Machine-learning estimates, not calculations

TbN(100) with a CuAl2(211) overlayer | surrogate r2SCAN+rVV10 (remark: this method failed a lab check: work of separation) | work of separation 1.81 J/m2
δ-NbN(100) with a Bi4Se3(0001) overlayer | surrogate r2SCAN+rVV10 | work of separation 0.89 J/m2
TiSi(001) with a NbGe2(0001) overlayer | surrogate r2SCAN+rVV10 | work of separation 2.83 J/m2
Ir(100) with a δ-NbN(100) overlayer | surrogate r2SCAN+rVV10 | work of separation 4.41 J/m2